Properties predicted by machine learning for materials that may not exist (not simulated directly)

ML-DFT-r2SCAN run on CaYAs₇O₂₀ (C2/c, no. 15) finished: Debye temperature = 420 K
ML-DFT-r2SCAN run on Sr3Al11 (Immm) finished: Debye temperature = 406 K
ML-DFT-r2SCAN run on NiMgCuSi₂ (I4̄m2, no. 119) finished: Debye temperature = 422 K
ML-DFT-r2SCAN run on ScZr₃Pd₄ (I4/mmm, no. 139) finished: Debye temperature = 223 K
ML-DFT-r2SCAN run on Y₂₁Ga₃Rh₄S₂₀ (P3m1, no. 156) finished: Debye temperature = 367 K
ML-DFT-r2SCAN run on Ti₂Ni₂Cu₂GaAl (P4̄m2, no. 115) finished: Debye temperature = 435 K
ML-r2SCAN+rVV10 run on La₆Ge₂Se₃S (Ibam, no. 72) finished: Debye temperature = 277 K
ML-DFT-r2SCAN run on AgAsSb (P21) finished: Debye temperature = 190 K
ML-r2SCAN+U run on Ba₄V₄O₁₁ (Pm, no. 6) finished: Debye temperature = 428 K
ML-DFT-r2SCAN run on Ba₂LaGa₆NiIr₂ (Pm, no. 6) finished: Debye temperature = 225 K
ML-r2SCAN+U run on Cr3O4I2 (Pmn21) finished: Debye temperature = 333 K
ML-r2SCAN+rVV10 run on Ta₂WTe₆ (C2/m, no. 12) finished: Debye temperature = 178 K
ML-r2SCAN+rVV10 run on Si₁₂H₂₀N₂O₆ (P1̄, no. 2) finished: Debye temperature = 314 K
ML-r2SCAN+rVV10 run on C₄H₄CaN₃O₃ (Pnma, no. 62) finished: Debye temperature = 413 K
ML-DFT-r2SCAN run on As₂CO (Pna2₁, no. 33) finished: Debye temperature = 230 K
ML-DFT-r2SCAN run on YSc₃Cd₉Te₁₂Se₃ (Immm, no. 71) finished: Debye temperature = 188 K